magnesium tungstate (MgWO₄) (Cmcm); ML-r2SCAN meta-GGA; electronic permittivity by r2SCAN: 3.1
Ra₃Sr₄O₇ (Immm); ML-HSE06 hybrid DFT; electronic permittivity: 3.6
nickel carbodiimide (NiCN₂) (P6₃/mmc); ML-HSE06 hybrid DFT; electronic permittivity: 5.3
HgZn₅Hf₆As₁₂ (I4̄); ML-r2SCANh; electronic permittivity: 12